Q: What does ML-r²SCAN give for K3Y6Am2Ni6Ge12 (space group P4/mmm, tetragonal)?
A: The B0 is 50.8 GPa.

Task: estimate the ML-r²SCAN result for Ti2MnNbCr (space group Cmcm, orthorhombic).
Answer: B0 122 GPa

Q: What does ML-r²SCAN give for Ba2Sc3Al11Ni16 (space group Cmcm)?
A: The B0 is 89 GPa.

Task: estimate the ML-r²SCAN+U result for Ti6Mn5Sn4O25 (space group Fdd2, orthorhombic).
Answer: B0 173 GPa